Machine-learning estimates, not calculations

| crystal | space group | case | method | remark | result |
|---|---|---|---|---|---|
| monoclinic HfO2 | P21/c | Fe interstitial paired with substitutional Mo on the Hf site at nearest-neighbour distance | estimated HSE06 | - | neutral-state association energy 0.38 eV |
| 4H-SiC | - | Ag atom occupying a C site paired with Sc substituting for Si | surrogate HSE06 | - | binding energy at E_F = the conduction band's bottom -0.92 eV |
| α-Al2O3 | - | Ca_Al substitution next to a Hf_Al substitution | estimated HSE06 | shallow levels aren't counted | location of ε(+2/+1) above the valence band edge 0.31 eV |